{"compound": "hexagonal HfB2(0001) on top of C54 RuAl2(001)", "method": "ML-r2SCAN+rVV10 with HSE06 band edges", "remark": "this method failed a lab check", "barrier height Φ_Bn [eV]": 0.8}
{"compound": "MAX-phase Ti2GaN(0001) on top of orthorhombic Cs2S3(110)", "method": "ML-r2SCAN+rVV10 with HSE06 band edges", "remark": "this method failed a lab check", "barrier height Φ_Bn [eV]": 2.1}
{"compound": "Pm-3n Nb3Ge(110) on R3m MoS2(0001), fit 2", "method": "ML-r2SCAN+rVV10 with HSE06 band edges", "remark": "this method failed a lab check", "barrier height Φ_Bn [eV]": 0.6}
{"compound": "3C-Ag(100) on top of body-centered cubic Ag3PO4(100)", "method": "ML-r2SCAN+rVV10 with HSE06 band edges", "remark": "this method failed a lab check", "barrier height Φ_Bn [eV]": 0.5}
{"compound": "P4/mmm CoPt(100) on C2/m Y2Si2O7(110)", "method": "ML-r2SCAN+rVV10 with HSE06 band edges", "remark": "this method failed a lab check", "barrier height Φ_Bn [eV]": 2.2}
{"compound": "cubic BaNbO3(100) on top of orthorhombic Rb2S5(001)", "method": "ML-r2SCAN+rVV10 with HSE06 band edges", "remark": "this method failed a lab check", "barrier height Φ_Bn [eV]": 1.1}
{"compound": "rhombohedral NiS(10-11) on top of hexagonal CdS(10-10)", "method": "ML-r2SCAN+rVV10 with HSE06 band edges", "remark": "this method failed a lab check", "barrier height Φ_Bn [eV]": 0.7}
{"compound": "full-Heusler Co2MnSn(100) on top of rhombohedral MoS2(0001)", "method": "ML-r2SCAN+rVV10 with HSE06 band edges", "remark": "this method failed a lab check", "barrier height Φ_Bn [eV]": 0.6}
{"compound": "I4/mmm In(101) on P21/m HfSe3(001)", "method": "ML-r2SCAN+rVV10 with HSE06 band edges", "remark": "this method failed a lab check", "barrier height Φ_Bn [eV]": 0.3}
{"compound": "Fm-3m TbAs(100) on Pnma SrCaSn(001)", "method": "ML-r2SCAN+rVV10 with HSE06 band edges", "remark": "this method failed a lab check; 4f levels left out", "barrier height Φ_Bn [eV]": 0.7}
{"compound": "hexagonal TaB2(10-11) on top of orthorhombic Ag2BaSnS4(010)", "method": "ML-r2SCAN+rVV10 with HSE06 band edges", "remark": "this method failed a lab check", "barrier height Φ_Bn [eV]": 0.8}
{"compound": "trigonal PtSe2(0001) on top of trigonal SrZn2As2(0001)", "method": "ML-r2SCAN+rVV10 with HSE06 band edges", "remark": "this method failed a lab check", "barrier height Φ_Bn [eV]": 1.1}
{"compound": "hexagonal Zr(0001) on top of cubic ZnSe2(100)", "method": "ML-r2SCAN+rVV10 with HSE06 band edges", "remark": "this method failed a lab check", "barrier height Φ_Bn [eV]": 0.9}
{"compound": "tetragonal TiGa3(101) on top of triclinic HfZrO4(101) [baddeleyite (-101)]", "method": "ML-r2SCAN+rVV10 with HSE06 band edges", "remark": "this method failed a lab check", "barrier height Φ_Bn [eV]": 1.3}
{"compound": "trigonal NiTe2(0001) on top of zircon-type ZrSiO4(110)", "method": "ML-r2SCAN+rVV10 with HSE06 band edges", "remark": "this method failed a lab check", "barrier height Φ_Bn [eV]": 2.0}
{"compound": "B2 TmTl(110) on top of cubic AlAs(110)", "method": "ML-r2SCAN+rVV10 with HSE06 band edges", "remark": "this method failed a lab check; 4f levels left out", "barrier height Φ_Bn [eV]": 0.6}
{"compound": "H-phase Ti2AlN(0001) on top of cubic antiperovskite Ca3PN(110)", "method": "ML-r2SCAN+rVV10 with HSE06 band edges", "remark": "this method failed a lab check", "barrier height Φ_Bn [eV]": 1.5}
{"compound": "monoclinic TaTe2(20-1) on top of rhombohedral Sb2Te2Se(0001)", "method": "ML-r2SCAN+rVV10 with HSE06 band edges", "remark": "this method failed a lab check", "barrier height Φ_Bn [eV]": 0.2}
{"compound": "face-centered cubic Pb(110) on top of hexagonal Si3N4(10-10)", "method": "ML-r2SCAN+rVV10 with HSE06 band edges", "remark": "this method failed a lab check", "barrier height Φ_Bn [eV]": 3.9}
{"compound": "monoclinic Ni3Sn4(100) on top of B3 AlSb(111)A, fit 3", "method": "ML-r2SCAN+rVV10 with HSE06 band edges", "remark": "this method failed a lab check", "barrier height Φ_Bn [eV]": 1.0}
{"compound": "tetragonal YSi2(001) on top of orthorhombic ZnCl2(010)", "method": "ML-r2SCAN+rVV10 with HSE06 band edges", "remark": "this method failed a lab check", "barrier height Φ_Bn [eV]": 2.0}
{"compound": "orthorhombic CuSe2(010) on top of zircon-type ZrSiO4(110)", "method": "ML-r2SCAN+rVV10 with HSE06 band edges", "remark": "this method failed a lab check", "barrier height Φ_Bn [eV]": 2.7}
{"compound": "orthorhombic IrGe(001) on top of CaSi6Sb8(100) [Imm2], fit 3", "method": "ML-r2SCAN+rVV10 with HSE06 band edges", "remark": "this method failed a lab check", "barrier height Φ_Bn [eV]": 0.6}
{"compound": "hexagonal NbSe2(0001) on top of wolframite-type InNbO4(010)", "method": "ML-r2SCAN+rVV10 with HSE06 band edges", "remark": "this method failed a lab check", "barrier height Φ_Bn [eV]": 2.9}
{"compound": "rhombohedral Ni3S2(10-11) on top of hexagonal AcBr3(10-11)", "method": "ML-r2SCAN+rVV10 with HSE06 band edges", "remark": "this method failed a lab check", "barrier height Φ_Bn [eV]": 2.0}
{"compound": "cubic LuMg(100) on top of cubic GaP(110)", "method": "ML-r2SCAN+rVV10 with HSE06 band edges", "remark": "this method failed a lab check", "barrier height Φ_Bn [eV]": 1.2}
{"compound": "hexagonal NbAu2(11-20) on top of monoclinic Nb2O5(100)", "method": "ML-r2SCAN+rVV10 with HSE06 band edges", "remark": "this method failed a lab check", "barrier height Φ_Bn [eV]": 0.5}
{"compound": "P-3m1 TiSe2(0001) on Pmc21 AlGaN2(100) [wurtzite (11-20)]", "method": "ML-r2SCAN+rVV10 with HSE06 band edges", "remark": "this method failed a lab check", "barrier height Φ_Bn [eV]": 3.1}
{"compound": "face-centered cubic Pt(111) on top of orthorhombic Au2O3(110)", "method": "ML-r2SCAN+rVV10 with HSE06 band edges", "remark": "this method failed a lab check", "barrier height Φ_Bn [eV]": 1.3}
{"compound": "bcc Cr(110) on top of hexagonal Al5C3N(0001)", "method": "ML-r2SCAN+rVV10 with HSE06 band edges", "remark": "this method failed a lab check", "barrier height Φ_Bn [eV]": 0.5}
{"compound": "Pm-3m ThTe(110) on Fm-3m Rb2Se(111)", "method": "ML-r2SCAN+rVV10 with HSE06 band edges", "remark": "this method failed a lab check", "barrier height Φ_Bn [eV]": -0.1}
{"compound": "cubic TiN(100) on top of tetragonal Cu2ZnGeSe4(001)", "method": "ML-r2SCAN+rVV10 with HSE06 band edges", "remark": "this method failed a lab check", "barrier height Φ_Bn [eV]": -0.1}